Crystal  Symmetry  Theory  R at λ = 633 nm [%]
CaGd₂Te₃  No. 71  ML-r2SCAN+rVV10  19
Co₄IrPd₄  No. 194  ML-r2SCAN  68